According to ML-DFT (r2SCAN), a-SiO2-Sc2O3 (molar ratio 91.9:8.1) (remark: a learned potential made the glass) has a predicted gap with tail states of 4.6 eV. According to ML-hybrid DFT (HSE06), a-S45As21Ge19Si15 (remark: a learned potential made the glass) has a predicted gap without tail states of 2.3 eV. According to ML-hybrid DFT (HSE06), a-Ge0.81Al0.19O1.01N0.59 (remark: a learned potential made the glass) has a predicted gap with tail states of 3.6 eV. According to ML-hybrid DFT (HSE06), a-Te86S8Si6 (remark: a learned potential made the glass) has a predicted gap without tail states of 1.3 eV. According to ML-DFT (r2SCAN), a-Si0.55Al0.28Sc0.17O1.08N0.46 (remark: a learned potential made the glass) has a predicted gap with tail states of 3.2 eV. According to ML-hybrid DFT (HSE06), amorphous Sb43Ge5Se33Te19 (remark: a learned potential made the glass) has a predicted gap without tail states of 1.5 eV. At the ML-r²SCAN+D3 level, a-Se25Ge24Te18S17As16 (remark: a learned potential made the glass) shows a predicted gap without tail states of 1.4 eV. At the ML-r²SCAN+D3 level, amorphous As21Sb37Ge12Se30 (remark: a learned potential made the glass) shows a predicted gap without tail states of 1.2 eV. At the ML-hybrid DFT (HSE06) level, a-Y2O3-Sc2O3-SiO2-Al2O3 (molar ratio 32.8:28.4:27.6:11.2) (remark: a learned potential made the glass) shows a predicted gap with tail states of 5.3 eV. At the ML-DFT (r2SCAN) level, amorphous Te64Al30Y6 oxynitride with 22% N (remark: a learned potential made the glass) shows a predicted gap with tail states of 2.1 eV. According to ML-hybrid DFT (HSE06), a-Si0.78Y0.15La0.07O1.17N0.48 (remark: a learned potential made the glass) has a predicted gap with tail states of 4.6 eV. According to ML-DFT (r2SCAN), a-SiO2-Y2O3-SrO (molar ratio 73.9:21.2:4.8) (remark: a learned potential made the glass) has a predicted gap with tail states of 4.7 eV.